Estimated by a model fitted to DFT

Compound  Theory  Remark  Work of separation [J/m^2]
orthorhombic Y₃TaO₇(110) with a hexagonal Zr(101̄0) overlayer  surrogate r²SCAN+rVV10  this method failed a lab check: work of separation  2.3
Cmc21 K2S3(100) on Pnma Sr3SiO(001)  surrogate r²SCAN+rVV10  -  1.55
trigonal PtSe₂(0001) with a hexagonal Nb₂AlC(0001) overlayer  surrogate r²SCAN+rVV10  -  2.63
Pm-3m RbCaF3(110) on F-43m ScNiBi(110)  surrogate r²SCAN+rVV10  -  1.24
hexagonal Co(101̄0) with a CsCl-type LiTl(100) overlayer  surrogate r²SCAN+rVV10  -  2.19
trigonal SrZn₂As₂(0001) with a hexagonal SrAgP(0001) overlayer  surrogate r²SCAN+rVV10  -  1.16
trigonal CaMg₂Sb₂(101̄1) with a monoclinic Nb₂O₅(100) overlayer  surrogate r²SCAN+rVV10  -  0.92
hexagonal Ti₃Se₄(112̄0) with a CrB-type TaB(111) overlayer  surrogate r²SCAN+rVV10  -  1.68
hexagonal Zr₅Si₃(101̄0) with a hexagonal Be(101̄1) overlayer  surrogate r²SCAN+rVV10  -  3.45
rhombohedral Al₂O₃(0001) with a hexagonal PdTe(0001) overlayer  surrogate r²SCAN+rVV10  this method failed a lab check: work of separation  0.98
orthorhombic BaI₂(001) with a δ-Ni₂Si(101) overlayer  surrogate r²SCAN+rVV10  this method failed a lab check: work of separation  0.78
Fm-3m Pb(111) on C2/m TiO(20-1)  surrogate r²SCAN+rVV10  -  1.38